Re3Mo13 (Amm2); ML-r2SCAN; shear modulus: 139 GPa
AgZn3InSe5 (P1); ML-DD-RSH-CAM with spin-orbit coupling; predicted band gap: 2.11 eV
WN(10-10) (P-6m2)/MgO(100) (Fm-3m) stack; ML-r2SCAN+rVV10 (remark: this method failed a lab check); work of separation: 1.54 J/m²
ZrO2(110) (Fm-3m)/PbTe(111) (Fm-3m) junction; ML-r2SCAN+rVV10 with HSE06 band edges; valence offset (film less substrate): -2.89 eV
NbPd2Te2 (2L); ML-r2SCAN+rVV10 (remark: this method failed a lab check); work of separation: 0.387 J/m²
FeSb2Br12 (P-1); ML-r2SCAN+U+rVV10 (remark: without LO-TO splitting); highest zone-center phonon frequency: 253 cm⁻¹
B11Co23Fe66 glass; ML-r2SCAN (remark: a learned potential made the glass); density: 7.75 g/cm³
Y2AgGe (P21/m), (001) face; ML-r2SCAN; work function: 2.69 eV
LaYIrO5 (P3), (3-2-11) face; ML-r2SCAN; surface energy: 1.20 J/m²
InPS4 (I-4), In-site Mn; ML-HSE06 (remark: further charges may be stable); transition level above valence band (0/-1): 0.78 eV
bilayer NbTe2Br2; ML-r2SCAN+rVV10 (remark: this method failed a lab check); work of separation: 0.239 J/m²
Zn15Te3Se4S8 (I-4m2); ML-r2SCAN; mean lattice thermal conductivity with one isotope of each element at 300 K by the Boltzmann equation in r2SCAN: 10.3 W/(m K)
LaYRhCu (Amm2), (011) face; ML-r2SCAN; work function: 2.74 eV
Ba6Sr7Dy4Si2Rh2 (Cm); ML-r2SCAN; plasma energy in r2SCAN: 1.20 eV
K3SrH10OF13 (Pmn21); ML-r2SCAN; hole mass: 34 m_e
SrZn2TiSi (Imm2); ML-r2SCAN; plasma frequency: 2.32 eV